{"formula": "TlSnVBr6", "sg": "P312", "xc": "ML-r2SCAN+U+rVV10", "estimated band gap with spin-orbit coupling [eV]": 0.4}
{"formula": "Ba6Si2Sb", "sg": "Immm", "xc": "ML-DFT-r2SCAN", "estimated band gap with spin-orbit coupling [eV]": 0.0}